These calculated values have been blurred a little, so none is exact

Within approximate HSE06, Mg on Hf's site next to N on O's site in HfO2 (Pca21) is found to have a binding energy of the complex (energy released on pairing) for Mg_Hf^2- + N_O^1- → (Mg_Hf-N_O)^3- of -1.29 eV.